A N_Se center in monoclinic SiSe2 (silicon diselenide) in P2_1/c was studied in ML-r²SCAN+rVV10 with HSE06 band edges (remark: further charges may be stable), where its transition level above valence band (0/-1) equals 0.8 eV. Within ML-r2SCAN, cubic Ag3Ni(111) surface in Pm-3m is found to have a surface energy of 1.0 J/m². Within ML-r2SCAN, cubic WNbTc2(110) surface in Fm-3m is found to have a work function of 4.6 eV. rhombohedral Sr2Al10Co3Pd9 in R3m was studied in ML-r2SCAN, where its shear modulus equals 51 GPa. Within ML-r2SCAN, Rb2HfSeS2 in Pmc21 is found to have a predicted band gap of 2.1 eV. a CaS (100) (Fm-3m)/SnSe (100) (Pnma) junction was studied in ML-r²SCAN+rVV10 with HSE06 band edges, where its valence offset (film less substrate) equals -1.1 eV. Within ML-r2SCAN, hexagonal SrAg6Ga4(10-11) surface in P-6m2 is found to have a surface energy of 0.9 J/m². triclinic Ga5Se3N3 in P1 was studied in ML-r2SCAN, where its static dielectric constant equals 11.